Estimates for ideal, clean interfaces

{"compound": "hexagonal FeSn (20-21) on a cubic Xe (110) substrate", "method": "estimated r²SCAN+rVV10", "remark": "this method failed a lab check: work of separation", "work of separation [J/m²]": 0.2}
{"compound": "Pnma NiSi(011) on P63/mmc Ta2GaC(0001)", "method": "estimated r²SCAN+rVV10", "work of separation [J/m²]": 4.82}
{"compound": "V (110)–V-ended V₃Si (001) interface", "method": "estimated r²SCAN+rVV10", "remark": "this method has passed no lab check, and failed one on pairs that react", "work of separation [J/m²]": 5.03}
{"compound": "P6/mmm ThNi2(10-10) on Pnnm Zr2Se(100)", "method": "estimated r²SCAN+rVV10", "work of separation [J/m²]": 3.1}
{"compound": "cubic Nb₃Ge (100) on a fcc Cu (111) substrate", "method": "estimated r²SCAN+rVV10", "work of separation [J/m²]": 3.31}
{"compound": "rhombohedral Ti₅Al₂C₃ (0001) on a rhombohedral KLaO₂ (10-14) substrate", "method": "estimated r²SCAN+rVV10", "remark": "this method failed a lab check: work of separation", "work of separation [J/m²]": 1.3}
{"compound": "tetragonal Nb₅Si₃ (110) on a cubic Rb₂Se (111) substrate", "method": "estimated r²SCAN+rVV10", "remark": "this method failed a lab check: work of separation", "work of separation [J/m²]": 0.76}
{"compound": "Ca (111)–Ti-ended Ti₂SC (0001) interface", "method": "estimated r²SCAN+rVV10", "remark": "this method has passed no lab check, and failed one on pairs that react", "work of separation [J/m²]": 2.06}
{"compound": "tetragonal ZrO₂ (001) on a triclinic HfZrO₄ (001) [baddeleyite (001)] substrate", "method": "estimated r²SCAN+rVV10", "work of separation [J/m²]": 3.55}
{"compound": "Ti(0001) on Nb2O5(111) (B-type pentoxide structure)", "method": "estimated r²SCAN+rVV10", "remark": "this method failed a lab check: a work of adhesion's change between two substrates", "work of separation [J/m²]": 3.82}
{"compound": "cubic Rb₂Se (110) on a rhombohedral CaCN₂ (11-20) substrate", "method": "estimated r²SCAN+rVV10", "work of separation [J/m²]": 0.72}
{"compound": "hexagonal Ti (10-10) on an orthorhombic Ba₂ZnAs₂ (010) substrate", "method": "estimated r²SCAN+rVV10", "remark": "this method failed a lab check: work of separation", "work of separation [J/m²]": 1.44}